Neural-network predictions for materials that may not exist

We ran ML-r2SCAN meta-GGA on amorphous Si47Y37Al16 oxide (remark: a learned potential made the glass) and found that its formation energy is -3.29 eV/atom. When YOF [Pbca] is calculated with ML-r2SCAN meta-GGA, the static dielectric constant is 12.4. We ran ML-r2SCAN meta-GGA on Cu7TlSe [P4/nmm] and found that its phonon-limited resistivity at 300 K is 15.4 μΩ cm. When CsTa(VO4)2 [C2] is calculated with ML-r2SCAN meta-GGA, the static dielectric constant is 13.7. When Rb2BaHfO4 [Pm] (at 300 K) is calculated with ML-r2SCAN meta-GGA, the isotopically pure lattice thermal conductivity is 1.59 W/(m K). We ran ML-HSE06 + SOC on In0.125Al0.375Ga0.5N/Al0.75Ga0.25N on AlN(0001) (remark: this method failed a lab check) and found that its electron barrier from the first layer into the second is 1.01 eV. We ran ML-r²SCAN and r²SCAN+rVV10 on Cs4AuSn3 [I-4] and found that its static dielectric constant is 12.8. We ran ML-r2SCAN meta-GGA on the neutral point defect V_Se in Al5Se8 [P-4] (Se-rich) and found that its formation energy is 0.55 eV. When Mg3(PO4)2 [P21/c] is calculated with ML-r²SCAN+rVV10, the bulk modulus is 88 GPa. When Rb3GdMgHfO6 [C2] is calculated with ML-r²SCAN and HSE06, the electronic permittivity is 3.37. When the yttrium orthosilicate (−111)/CuPd(110) interface is calculated with ML-r²SCAN+rVV10 with HSE06 band edges, the electron barrier is 3.42 eV. When CaYAuZn [P4mm] is calculated with ML-r2SCAN meta-GGA, the formation energy is -0.60 eV/atom. When 1L palladium disulfide contacted by tungsten(111) is calculated with ML-r²SCAN+rVV10, the unrelaxed work of separation is 5.79 J/m². We ran ML-r2SCAN meta-GGA on the (10-110) surface of Ti5CF4 [R-3m] and found that its work function is 3.38 eV. We ran ML-HSE06 hybrid DFT on ZnZrNb2O8 [C2/c] and found that its estimated band gap is 4.92 eV. When Li2Y4Rh3S14(011) [Cmcm] is calculated with ML-r2SCAN meta-GGA, the work function is 5.54 eV. When LiCa2Si2Ge3P7 [P2_1/m] (carriers: holes) is calculated with ML-HSE06 with spin-orbit coupling where it matters, averaged at 300 K, over all directions, the mean hole mass in HSE06 is 0.59 mₑ. We ran ML-r²SCAN+rVV10 with HSE06 band edges on tetragonal lanthanum oxybromide (001) deposited on rock-salt potassium iodide (100) and found that its valence offset (film less substrate) is -1.56 eV. When cubic lanthanum monosulfide (100)/cubic sodium sulfide (111) is calculated with ML-r²SCAN+rVV10 (remark: this method failed a lab check), the work of separation is 0.44 J/m². We ran ML-DFT (PBEsol) on Th2Os2In [Cmmm] and found that its shear modulus is 38.6 GPa. We ran ML-r2SCAN meta-GGA on Pt3In5 [I4/mmm] and found that its plasma frequency is 6.10 eV. When the (201) surface of La9Si4Ni10Au3 [P42/mmc] is calculated with ML-RPBE, the adsorption energy of S by RPBE is -2.72 eV. We ran ML-r²SCAN with hybrid band edges on amorphous Sm2O3 on GaN (remark: a learned potential made the glass; this method failed a lab check; 4f levels left out) and found that its electron barrier is 1.16 eV. We ran ML-r2SCAN meta-GGA on Hg(IO3)2(31-1) [P2_1/c] (from the bulk band edges) and found that its ionization energy is 7.17 eV. We ran ML-DD-RSH-CAM on the point defect Li_Sr in SrHfF6 [P2_1/c] (remark: further charges may be stable) and found that its transition level above valence band (+1/0) is 2.46 eV. We ran ML-HSE06 hybrid DFT on InAl6Sb7(10-10) [P6_3] (from the bulk band edges) and found that its ionization energy is 5.07 eV. When amorphous Se59Y41 oxynitride with 64% N is calculated with ML-r²SCAN with HSE06's shift (remark: a learned potential made the glass; this method failed a lab check), the estimated Tauc gap is 3.21 eV. We ran ML-r²SCAN+rVV10 on glassy (In0.56Ga0.28Al0.16)2O3 (remark: a learned potential made the glass) and found that its density is 5.93 g/cm³. We ran ML-r2SCAN meta-GGA on a WIr3 contact on SiGe(001) and found that its interface energy is 0.47 J/m². We ran ML-r2SCAN meta-GGA on the neutral point defect V_Bi in Ac2BiO2 [I4/mmm] (Bi-rich) and found that its formation energy is 1.15 eV. We ran ML-r²SCAN+rVV10 on amorphous Hf37Ta34Zr29 oxide (remark: a learned potential made the glass) and found that its Young's modulus is 125 GPa. When I4/mmm In(110) on Cmc21 Mg2PN3(100) is calculated with ML-r²SCAN+rVV10 (remark: this method failed a lab check), the work of separation is 0.81 J/m².